formula, symmetry, method, remark, result
Y2ZnGa2, C2/m, ML-r²SCAN, -, ħω_p 2.7 eV
Ti3Ba2S8, C2/m, ML-r²SCAN and r²SCAN+rVV10, -, electronic dielectric constant 8
CdTe/HgxMg1−xTe (x = 0.4375) heterostructure grown on CdTe(001), -, ML-HSE06 + SOC, this method failed a lab check, conduction band step from CdTe to Hg0.4375Mg0.5625Te -0.1 eV
Ge/In0.125Al0.6875Ga0.1875As heterostructure grown on GaAs(001), -, ML-HSE06 + SOC, this method failed a lab check, conduction band step from Ge to In0.125Al0.6875Ga0.1875As 0.2 eV